A fitted model's guesses (not first-principles results).

At the ML-r2SCAN+rVV10 with HSE06 band edges level, Cu_Al in AlGa2Sb3 (space group I-4m2, tetragonal) (at the allowed chemical potentials that minimize its formation energy) (remark: further charges may be stable) shows a midgap formation energy of 0.66 eV.
According to ML-r2SCAN with HSE06 band edges, V_Ba in B2Ba5Ga2O9Si (space group Imma, orthorhombic) (at the allowed chemical potentials that minimize its formation energy) (remark: further charges may be stable) has a midgap formation energy of 0.91 eV.
According to ML-r2SCAN with HSE06 band edges, Na on Sr's site in Sr4RhTaO8 (space group Cmmm) (in the growth that favours it most) (remark: further charges may be stable) has a midgap formation energy of -0.44 eV.
According to ML-r2SCAN with HSE06 band edges, Al_Ni in MgNbNiSe4 (space group Cmcm, orthorhombic) (at the allowed chemical potentials that minimize its formation energy) (remark: further charges may be stable) has a midgap formation energy of 0.62 eV.
At the ML model of the study of a defect (r2SCAN, against HSE06's band edges, with one trapped carrier's self-interaction removed) level, Sr_Y in LuO4Y (space group Cm, monoclinic) (remark: further charges may be stable) shows a defect formation energy at mid-gap under the most favorable growth conditions of -0.80 eV.
At the ML model of the study of a defect (r2SCAN+rVV10, against HSE06's band edges) level, Au_i in MgTe3Zn2 (space group Cc, monoclinic) (remark: further charges may be stable) shows a defect formation energy at mid-gap under the most favorable growth conditions of 1.62 eV.
At the ML-r2SCAN with HSE06 band edges level, N_O in ZnGa2O4 (zinc gallium oxide) (space group Fd-3m, cubic) (at the allowed chemical potentials that minimize its formation energy) (remark: further charges may be stable) shows a midgap formation energy of 2.59 eV.
According to ML-r2SCAN with HSE06 band edges, Cu_Sc in Sc2S3 (discandium trisulfide) (space group P-1, triclinic) (at the allowed chemical potentials that minimize its formation energy) (remark: further charges may be stable) has a midgap formation energy of 1.09 eV.
At the ML model of the study of a defect (r2SCAN, against HSE06's band edges) level, Mg_Ga in BCuGa2GeN8Si2Zn (space group Pc, monoclinic) (remark: further charges may be stable) shows a defect formation energy at mid-gap under the most favorable growth conditions of -0.12 eV.
At the ML model of the study of a defect (r2SCAN, against HSE06's band edges) level, C_i in Ca6OSn2 (space group Fm-3m, cubic) (remark: further charges may be stable) shows a defect formation energy at mid-gap under the most favorable growth conditions of 1.72 eV.
At the ML-r2SCAN with HSE06 band edges level, Al_i in AlB4C4Li (space group P21/c, monoclinic) (at the allowed chemical potentials that minimize its formation energy) (remark: further charges may be stable) shows a midgap formation energy of 2.92 eV.
According to ML-r2SCAN with HSE06 band edges, Zr_Sc in GaS5ScSr2 (space group Cmc21, orthorhombic) (at the allowed chemical potentials that minimize its formation energy) (remark: further charges may be stable) has a midgap formation energy of -0.38 eV.
According to ML-r2SCAN with HSE06 band edges, S_i in AgKS3Zr (space group Cmcm, orthorhombic) (at the allowed chemical potentials that minimize its formation energy) (remark: further charges may be stable) has a midgap formation energy of 1.30 eV.
According to ML-r2SCAN+rVV10 with HSE06 band edges, Li_Zn in Mg2Te3Zn (space group Cc, monoclinic) (at the allowed chemical potentials that minimize its formation energy) (remark: further charges may be stable) has a midgap formation energy of 0.00 eV.
At the ML model of the study of a defect (r2SCAN, against HSE06's band edges) level, H_i in AuO3Ta (space group C2/m, monoclinic) (remark: further charges may be stable) shows a defect formation energy at mid-gap under the most favorable growth conditions of 1.30 eV.
At the ML-r2SCAN+rVV10 with HSE06 band edges level, Ba_S in NbS3 (niobium trisulphide) (space group P-1, triclinic) (at the allowed chemical potentials that minimize its formation energy) (remark: further charges may be stable) shows a midgap formation energy of 3.06 eV.